Machine-learning estimates, not calculations

ML-hybrid DFT (HSE06) gives strontium at the carbon position complexed with copper at the carbon position in 4H-carborundum (P6<sub>3</sub>mc, hexagonal) (remark: shallow levels aren't counted) a (2-/3-) level relative to the valence band maximum of 2.64 eV.
ML-hybrid DFT (HSE06) gives Ga on Si's site next to Se on O's site in ZrSiO4 (I41/amd) (remark: shallow levels aren't counted) a (0/1-) level relative to the valence band maximum of 2.1 eV.